Predictions of a model fitted to DFT for possibly hypothetical materials (not simulated directly)

With ML-r2SCAN, we obtain for V₂Ru₅GaB₂ (P4/mbm) a modulus of rigidity of 149 GPa.
Calculations on the ZnₓCd₁₋ₓSe (x = 0.1875)/AlAs heterojunction, pseudomorphic on GaAs(110) with ML-HSE06 with spin–orbit coupling (remark: this method failed a lab check) yield an Ev(first layer) - Ev(second layer) of -0.18 eV.
Calculations on Sc4SeS3 (P63/mmc) with ML-rev-vdW-DF2 yield a predicted band gap Eg of 0.00 eV.
With ML-r2SCAN, we obtain for a neutral O vacancy in Na2LiYGe2O7 (P63/mcm) (O-rich) an energy of formation of 3.86 eV.
Calculations on Ba3As2 (I-42d) with ML-r²SCAN+rVV10 yield an E_f of -1.34 eV atom⁻¹.
With ML-r2SCAN, we obtain for Pt₅Cu₂Au₄ (C2/m) a predicted band gap Eg of 0.00 eV.
Calculations on amorphous tantalum bismuth tin aluminum oxide (Bi/(Ta+Bi+Sn+Al) = 0.2, Sn/(Ta+Bi+Sn+Al) = 0.13, Al/(Ta+Bi+Sn+Al) = 0.06) with ML-r²SCAN+rVV10 (remark: a learned potential made the glass) yield an elastic modulus (E) of 86 GPa.
Calculations on Naᵢ in MgZn₂Te₃ (Cc) with an ML model of the study of a defect (r²SCAN+rVV10, against HSE06's band edges) (remark: further charges may be stable) yield a defect formation energy for a midgap Fermi level, minimized over the allowed atomic chemical potentials of 0.96 eV.